Estimates, from a fitted model

# ML-estimated enthalpy of formation from the elements [eV/atom]; ML-estimated volume per atom V₀ [Å³]; ML-estimated highest zone-centre phonon frequency [cm-1]; ML-estimated Debye temperature θ_D [kelvin]
CsP | -0.55, 35.5, 431, 144
Ti4Sb3 | -0.64, 19.56, 310, 303
WLa2SrO7 | -3.25, 14.30, 833, 372
LuCd6 | -0.20, 22.1, 170, 212
Re3Sr5BrS15 | -1.26, 24.1, 470, 220
Sn3Sr | -0.49, 28.2, 148, 196
Y2TeO2 | -3.28, 19.02, 496, 323
Li2H2MoO5 | -1.87, 11.97, 2117, 358
WCs3O3 | -1.74, 25.5, 698, 165
MnCa | 0.02, 26.4, 221, 255
SeBr2 | -0.21, 32.6, 274, 118
Nb3Sc (Pm-3m) | -0.03, 19.07, 235, 236
Ce0.94Sm0.06Te1.85 | -1.54, 31.1, 159, 200
Sm9LuAl3BrO19 | -3.69, 14.48, 772, 408
TmAs5O14 | -1.79, 13.19, 1040, 386
YFe0.7Ga0.3O2.985 | -2.91, 11.70, 690, 522
CuBr0.02Se1.98 | -0.15, 19.83, 239, 245
PbCs2Br6 | -1.37, 36.3, 191, 109
Lu2Ta3 | -0.01, 22.0, 174, 190
TbCsIBr3 | -2.06, 39.4, 181, 118
Be2Ge | -0.09, 12.40, 512, 707
BiO3 | -0.72, 13.25, 718, 313
AuCsI4 | -0.66, 42.5, 192, 94.1
FeSb | -0.08, 17.70, 255, 315